Read every value below as a machine-learned estimate of what the stated method would give, not as a calculation or measurement. Some random noise has been added.

Going by estimated HSE06, the binding energy (positive if they attract) (between neutral defects) for Bi on O's site next to Na on Ti's site in rutile TiO2 (P42/mnm) should be about 5.49 eV.
Based on estimated r²SCAN+rVV10, the relaxed work of adhesion for Si-terminated trivanadium silicide (111) covered first with boron at a dose of 1.1e15 cm^-2 and then with silver(001) (remark: this method has passed no lab check, and failed one on pairs that react) is estimated at 2.1 J/m2.
In this work, the incremental interstitial binding energy for the Li_i defect held at the vacancy-centred Be4V cluster in diamond-cubic germanium (remark: all defects neutral) at the estimated HSE06 level is 1.6 eV.
This section concerns an extra nickel atom on the monolayer immediately neighbouring manganese at a site normally held by Mo in single-layer molybdenum disulfide (remark: all defects neutral), whose pair binding energy in estimated HSE06 is about 1.6 eV.
Turning to F_O-Ta_i in rutile (TiO2), the estimated HSE06 binding energy (positive if they attract) (between neutral defects) amounts to -0.5 eV.
For the cobalt(0001)/tetragonal zirconia-type hafnium oxide (001) boundary decorated with 3.1e14 chlorine atoms per square centimetre (remark: not checked against measurements), we find the estimated r2SCAN film-substrate work of separation (including relaxation, with the impurity remaining on the surface where it is more stable) to be 0.09 J/m2.
Our estimated HSE06 estimate of the binding energy (positive if they attract) (between neutral defects) for Hfᵢ–Br_N in hexagonal BN is 1.9 eV.
Going by estimated HSE06, the pairing energy (energy cost of separating the pair) for neutral pair from neutral constituents for a carbon–nickel defect pair (Cᵢ–Ni_In) in indium(III) phosphide should be 2.0 eV.
With exchange and correlation described by estimated r2SCAN, the interfacial segregation energy (energy at the preferred interface site, taking the semiconductor interior as zero) for arsenic at a site normally held by Si at the buried interface of Zr3Cu4Si2 (relaxed from COD 1539121)-covered silicon(110) (remark: an idealized interface) is about -1.3 eV.
The estimated r²SCAN+rVV10 prediction for the separation energy per unit area (after relaxation, impurity kept on the side that minimizes the energy) of the gold(111)/V-terminated SrVO3(001) interface after the addition of 9.1 atoms of hydrogen per square nanometre (remark: this method has passed no lab check, and failed one on pairs that react) is about 0.4 J/m2.
